Task: estimate the ML-r2SCAN+U and HSE06 result for KSnO(AsO4) [Cmce, orthorhombic].
Answer: refractive index n 1.71

Task: estimate the ML-r2SCAN meta-GGA result for Y2PdRh [P4/mmm].
Answer: elastic stiffness C11 150 GPa

Q: What does ML-r2SCAN meta-GGA give for OTi12In3 [P4/mmm]?
A: The interband part of Im ε(ω) at a photon energy of 0.75 eV is 49.4.

Task: estimate the ML-r2SCAN meta-GGA result for Sr3Hg2Sn3 [Cmcm].
Answer: interband part of Im ε(ω) at a photon energy of 2 eV 26.8

Q: What does ML-r2SCAN meta-GGA give for Rb3ZnSi4 [Pmmn]?
A: The effective electron mass in the c direction is 0.65 m₀.

Task: estimate the ML-r2SCAN meta-GGA result for HfTiO2As2 [Immm, orthorhombic].
Answer: bare Drude plasma energy 2.90 eV

Task: estimate the ML-r2SCAN meta-GGA result for TiAuSb [F-43m, cubic] (at 300 K).
Answer: lattice heat conductivity 8.0 W/(m K)

Task: estimate the ML-r2SCAN + spin-orbit coupling result for K3NaTe2O8 [P-3m1, trigonal].
Answer: r2SCAN+SOC band gap 3.43 eV

Task: estimate the ML-r2SCAN meta-GGA result for ErAsO4 [I4_1/amd, tetragonal] (at 300 K).
Answer: median phonon MFP for thermal transport 51 nm

Task: estimate the ML-r2SCAN meta-GGA result for NiRhO2 [P6_3/mmc, hexagonal].
Answer: mean-field ordering temperature 490 K

Q: What does ML-r2SCAN meta-GGA give for NpCl3 [Cmc21]?
A: The tensile modulus is 44.1 GPa.

Task: estimate the ML-r2SCAN meta-GGA result for Y2Ir12Si7 [P-3].
Answer: calculated density 14.2 g/cc